Figure 3. Structure of Ni2B3, whose ML-estimated bulk modulus K is 242 GPa.

Figure 3. Structure of Ag3InN2, whose ML-estimated thermal expansion coefficient is 14 10⁻⁶ K⁻¹.